- MgAu$_2$AlTe$_4$ (No. 121): ML-r²SCAN+rVV10 states at the Fermi level 0.54 per eV per atom
- Zr4CuSi (P4/mcc): ML-r²SCAN states at Fermi level 1.0 per eV per atom